# Properties predicted by machine learning for materials that may not exist (not calculations)

formula, space group, case, method, remark, E(+/0) - E_VBM [eV]
trigonal U(HPO3)2, P-3m1, H_i, ML-HSE06, further charges may be stable, 1.87
Be4Se3S, Pmn21, Cr on Be's site, ML-r²SCAN+rVV10 with HSE06 band edges, further charges may be stable, 0.90